{"compound": "LaMg2GaO5", "space_group": "P1, No. 1", "system": "(110) facet, from the bulk band edges", "method": "ML-HSE06", "ionization energy [eV]": 6.33}